In3Mg/a-SiO2 interface | ML-r²SCAN (remark: a learned potential made the glass) | unrelaxed work of separation: 0.50 J/m²
CrBi/a-Al2O3 interface | ML-r²SCAN (remark: a learned potential made the glass) | unrelaxed work of separation: 0.16 J/m²
Ta3Ag/a-ZrO2 interface | ML-r²SCAN (remark: a learned potential made the glass) | unrelaxed work of separation: 2.04 J/m²
largely disordered LuPt/a-HfO2 interface | ML-r²SCAN (remark: a learned potential made the glass) | unrelaxed work of separation: 3.79 J/m²
IrSb on amorphous ZrO2 | ML-r²SCAN (remark: a learned potential made the glass) | unrelaxed work of separation: 0.15 J/m²
crystalline IrAlN2/a-Al2O3 interface | ML-r²SCAN (remark: a learned potential made the glass) | unrelaxed work of separation: 2.20 J/m²
La3Ba/a-Al2O3 interface | ML-r²SCAN (remark: a learned potential made the glass) | unrelaxed work of separation: 2.70 J/m²
Mn3Zn/a-Al2O3 interface | ML-r²SCAN (remark: a learned potential made the glass) | unrelaxed work of separation: 1.11 J/m²